Surrogate-model predictions for materials that may not exist

formula	space group	case	method	remark	result
amorphous Al48Si42Fe10 oxynitride with 41% N	-	-	ML-r2SCAN+rVV10	a learned potential made the glass	volumetric mass density 3.16 g/cm³
Zn(0001) on top of β-YF3-structured YF₃(010)	-	-	ML-r2SCAN+rVV10 with HSE06 band edges	-	ΦBn 3.57 eV
SrAlTaO₅	C2/c	lithium incorporated on the strontium sublattice	ML-r2SCAN with HSE06 band edges	further charges may be stable	(-/0) level relative to the valence band maximum 1.28 eV
Mo(110) on top of ZrO₂(−111) (baddeleyite type)	-	-	ML-r2SCAN+rVV10 with HSE06 band edges	-	ΦBn 1.38 eV
Hf₂Pt₃Au	P4mm	-	ML-r2SCAN	-	heat of formation -1.08 eV atom⁻¹
Mg7V4SnSe8O7	P21/c	Mg migration by the vacancy mechanism, charge: 2, path: the easiest	ML-r2SCAN on a learned potential's paths	-	migration barrier 1.09 eV
SbVO3	P21/c	-	ML-r2SCAN+U	-	heat of formation -1.96 eV atom⁻¹
SrZrO₃/CaTiO₃ heterojunction, (001) orientation, at the in-plane lattice constant of LaInO₃	-	-	an ML model of a dielectric-dependent hybrid with spin–orbit coupling	this method failed a lab check	conduction-band edge of CaTiO₃ above that of SrZrO₃ -1.76 eV
NbAs(101) (I4₁md)/CuBSe₂(110) (I-42d)	-	-	ML-r2SCAN+rVV10 with HSE06 band edges	this method failed a lab check	ΦBn 1.39 eV
Ba3Co2P2N3	Amm2	-	ML-r2SCAN	-	Drude plasma energy ħΩ_p 1.70 eV
BVO₄	C2/c	-	ML-GW (G₀W₀@r2SCAN)	-	predicted energy band gap 5.03 eV
CoAl(110) on top of wolframite-structured MgWO₄(010)	-	-	ML-r2SCAN+rVV10	this method failed a lab check	interfacial work of separation 0.73 J m⁻²
TiSn₇O₁₆	Immm	antimony incorporated on the tin sublattice	ML-HSE06	further charges may be stable	(-/0) level relative to the valence band maximum 3.65 eV
Li₈Al₂S₇	P-1	-	ML-r2SCAN	-	G-modulus 20.8 GPa
amorphous Si81Mg15Zr4 oxide	-	-	ML-r2SCAN	a learned potential made the glass	static relative permittivity 4.91
Ag₂SnTe₃(001) slab	Imm2	-	ML-r2SCAN+rVV10	-	workfunction 4.89 eV